# Neural-network predictions for possibly hypothetical materials

[ML-r²SCAN] Sr3AlO4F (No. 140): r2SCAN-BTE orientationally averaged lattice thermal conductivity at 300 K in the isotopically pure limit = 1.8 W m-1 K-1
[ML-r²SCAN] Ba4IrCu3 (No. 25): bulk modulus B0 = 24 GPa
[ML-r2SCAN+rVV10] ML h-BN in contact with VSe2: unrelaxed work of separation W_sep = 0.3 J/m2
[ML-HSE] Ni9O14 (No. 12): estimated electronic band gap = 2.0 eV
[ML-r2SCAN+U+rVV10] CdMn3Br8 (R-3m), at 300 K: lattice thermal conductivity κ_pure of isotopically pure material = 1.9 W m-1 K-1
[ML-r2SCAN+rVV10] tetragonal TiAlN2(001) [rock salt (100)]/rhombohedral CaSnF6(01-12) (remark: this method failed a lab check): work of separation (WoS) = 2.4 J/m2
[ML-r²SCAN] NiZn/Ge(111) interface: interfacial energy per unit area (γ_int) = 0.6 J/m2
[ML-r²SCAN] Na14Cu3Nb4O20 (No. 1): estimated electronic band gap = 1.2 eV
[ML-r2SCAN+rVV10 with HSE06 band edges] cubic InP(110) on a tetragonal CuInS2(103) substrate: Ev(film) - Ev(substrate) = -0.1 eV
[ML-r2SCAN+rVV10 with HSE06 band edges] ML BiOBr in contact with TaN(110) (remark: this method failed a lab check): Schottky barrier height for electrons = -0.5 eV
[ML-r2SCAN+U and HSE06] Mg7Th2O11 (No. 129): static dielectric constant κ = 19
[ML-r2SCAN+rVV10] Tl(0001) on LiTaO3(10−10) (lithium niobate structure) (remark: this method failed a lab check): interfacial cleavage energy = 0.4 J/m2
[ML-HSE] SmCu2InSe4 (I-42m) (remark: 4f levels left out): estimated electronic band gap = 1.4 eV
[ML-r²SCAN] AlIrSe3 (No. 160): modulus of rigidity = 24 GPa
[ML-HSE06 with spin–orbit coupling] InAs/Ga0.4375In0.5625As heterostructure on Al0.8125Ga0.1875Sb(001) (remark: this method failed a lab check): Ev(first layer) - Ev(second layer) = -0.2 eV
[an ML model of a learned potential] amorphous Si46La31Mg15Sr8 oxide: density = 4.1 g/cm³
[ML-r2SCAN+rVV10] R-3m CsICl2(11-20) on Fm-3m Au(111) (remark: this method failed a lab check): work of separation (WoS) = 0.6 J/m2
[ML-r2SCAN+U] Zr15Pt5O32 (No. 52), temp. 300 K: lattice thermal conductivity κ_pure of isotopically pure material = 3.0 W m-1 K-1
[ML-r2SCAN+rVV10] KNa2PuCl6 (No. 12), (001) facet: valence band maximum below the vacuum level = 4.2 eV
[ML-r²SCAN] SBT (SrBi2Ta2O9) (No. 119): r2SCAN high-frequency relative permittivity = 5.3
[ML-r²SCAN] MoB/InGaP2(001) interface: interfacial energy per unit area (γ_int) = 1.5 J/m2
[ML-r²SCAN] Te-Ta-Y glass (39 at.% Ta and 2 at.% Y, balance Te) (remark: a learned potential made the glass): density = 8.8 g/cm³
[ML-r²SCAN] SiAs4S3O (No. 82): ε∞ = 5.5
[ML-HSE] K2Li4Ni3F12 (No. 12): ε∞ = 2.1